Estimated by a model fitted to DFT

Calculations on a H interstitial next to a vanadium interstitial in GaInO4Zn (space group P2/m, monoclinic) (an ordered alloy) with ML-predicted HSE06 (remark: shallow levels aren't counted) yield a (4+/3+) defect level above the top of the valence band of 1.41 eV.
Calculations on a Sc vacancy complexed with a Na dopant on a Sc site in cubic scandia with surrogate HSE06 (remark: shallow levels aren't counted) yield a (2−/3−) defect level above the top of the valence band of 2.29 eV.
With surrogate HSE06, we obtain for Ti on W's site next to Zn on W's site in 2H-WSe2 (space group P63/mmc) (remark: shallow levels aren't counted) a (0/−) defect level above the top of the valence band of 0.16 eV.
Calculations on a H interstitial next to a Li interstitial (H_i–Li_i) in Si with surrogate HSE06 (remark: shallow levels aren't counted) yield a (2+/0) defect level above the top of the valence band of 0.09 eV.